Estimates, from a fitted model

# ML-estimated Debye temperature [K]; ML-estimated melting point [K]; ML-estimated total thermal conductivity [W/(m K)]; ML-estimated formation enthalpy [eV/at.]; ML-estimated volume modulus [GPa]
Re2LuSiC, 308 2380 14.4 -0.48 211
TaPRu, 388 2241 8.5 -0.8 251
CaBe13 (space group Fm-3c), 1063 1741 52 -0.08 102
Pt1.2Ca1.8BiAs, 189 1380 8.0 -0.9 66
CuGdCdTe3, 173 1208 0.88 -0.8 40.6
FeCu2BaTe2Se2, 202 1155 1.11 -0.75 42.3
YbSb0.1As0.9, 216 1903 2.03 -1.3 81
SnTmLi, 286 1567 2.89 -0.68 59
Ge0.0996Sn0.896Te, 193 945 1.62 -0.30 37.3
Au13Lu, 163 1367 73 -0.16 153
CdSb2Ni2S, 266 1086 19.0 -0.34 95
Ta0.95Nb0.05Cl5, 144 488 0.99 -1.4 10.6
MoBi2EuP4, 216 1100 4.05 -0.44 58
Na0.92Cs0.08I, 153 882 1.05 -1.5 15.2
iodine pentachloride (ICl5), 141 323 0.73 -0.32 8.6
ZrNiGe, 444 1888 6.7 -0.8 160